According to ML-r2SCAN+U, monoclinic Fe3Nb2MgBa3O12 [Pc] (at T = 300 K) has an isotopically pure lattice thermal conductivity of 2.25 W/(m K).

At the ML-r2SCAN+rVV10 level, Zn2TeSe [C2/c] shows an isotopically pure average lattice thermal conductivity at 300 K (r2SCAN, BTE) of 7.9 W/(m K).

According to ML-DFT (r2SCAN), tetragonal ZnSrGe2N4 [I-4] (at T = 300 K) has an isotopically pure lattice thermal conductivity of 6.9 W/(m K).

At the ML-DFT (r2SCAN) level, Ca2HfO4 [P42/ncm] shows an isotopically pure average lattice thermal conductivity at 300 K (r2SCAN, BTE) of 3.7 W/(m K).

According to ML-r2SCAN+rVV10, monoclinic RhLaSO6 [P2_1/m] (temperature: 300) has an isotopically pure average lattice thermal conductivity at 300 K (r2SCAN, BTE) of 3.9 W/(m K).

According to ML-DFT (r2SCAN), CsCd2AsTe [P4/mmm] has an isotopically pure average lattice thermal conductivity at 300 K (r2SCAN, BTE) of 0.89 W/(m K).

According to ML-DFT (r2SCAN), orthorhombic YScO3 (yttrium scandate) [Ibca] has an isotopically pure average lattice thermal conductivity at 300 K (r2SCAN, BTE) of 7.3 W/(m K).

At the ML-DFT (r2SCAN) level, monoclinic Tm7GaN8 [Cm] (at T = 300 K) shows an isotopically pure lattice thermal conductivity of 9.7 W/(m K).